Throughout this document, values are a machine-learned model's estimates of what the named functional would produce, not calculations or measurements. Some random noise has been added.

Estimated HSE06 predicts the neutral-pair binding energy for Au at a site normally held by Hf with Mg at a site normally held by Hf as its nearest neighbour in HfO2 (Pca21) to be 0.3 eV.
If estimated HSE06 is used for a vacancy left by a missing Al atom and the Ag interstitial side by side in zinc-blende AlAs, the resulting binding energy (cost of moving the two defects far apart, all species neutral) is 4.1 eV.
Result for a complex of one Ru atom in an interstitial position and substitutional C on the O site at nearest-neighbour separation in rutile TiO2, estimated HSE06 level, binding energy (cost of moving the two defects far apart, all species neutral): 2.8 eV.
Next is substitutional Br on the P site and one Si atom in place of a host P atom side by side in zinc-blende GaP, where estimated HSE06 puts the binding energy (energy released when two neutral defects form a neutral pair) at 2.3 eV.
The estimated HSE06 result for the pairwise binding energy of an interstitial Ag atom as a nearest neighbour of the W-on-Cd substitution in zinc-blende CdTe (remark: all defects neutral) is about 0.69 eV.
For the nearest-neighbour pair of Ru at a site normally held by Al and one Ti atom in an interstitial position in wurtzite AlN, estimated HSE06 gives the binding energy (drop in energy from two distant neutral defects to one neutral pair) as 3.70 eV.
For a pair of adjacent defects in HfO2 (Pca21) comprising a single Ni atom replacing Hf and an extra Ta atom between lattice sites, the neutral binding energy (referenced to the two isolated neutral defects, positive if pairing is favoured) expected from estimated HSE06 is 9.74 eV.
The estimated HSE06 result for the pair binding energy (energy of the isolated neutral defects minus that of the neutral pair) of a pair of adjacent defects in quartz-type GeO2 comprising an interstitial Nb atom and Ag on the Ge sublattice is 9.6 eV.
Within estimated HSE06, the pair dissociation energy (energy needed to split the neutral pair into isolated neutral defects) for a defect pair in θ-Al2O3 with substitutional As on the O site next to one Cu atom in an interstitial position comes to about 3.2 eV.
Modelling interstitial Ti directly beside an interstitial Hf atom in CeO2 with estimated HSE06, one finds that the neutral complex binding energy is 0.4 eV.
Density functional theory with estimated HSE06 puts the binding energy (separated minus paired, all defects neutral) for litharge-type SnO with a single F atom replacing O sitting right next to S on the O sublattice at 0.2 eV.
Our estimated HSE06 estimate of the pair stabilization energy (energy saved by combining two neutral defects into a neutral complex) for a pair of adjacent defects in monolayer MoS2 comprising an added H atom on top of the layer and an added Fe atom on top of the layer is about 1.92 eV.
The estimated HSE06 result for the association energy (energy released on pairing, with all species neutral) of the nearest-neighbour configuration of Bi on the Mo sublattice and an added Hf atom on top of the layer in monolayer MoSe2 is 4.9 eV.
